Estimated by a model fitted to DFT

baddeleyite-type hafnium oxide, complex of a nitrogen substitutional on oxygen and an arsenic substitutional on hafnium
functional: ML-estimated hybrid DFT (HSE06)
binding energy for neutral defects (energy cost of separating the pair): 3.13 eV

monoclinic gallium oxide, complex of a carbon interstitial defect and a germanium substitutional on gallium
functional: estimated hybrid DFT (HSE06)
binding energy for neutral defects (energy cost of separating the pair): 0.16 eV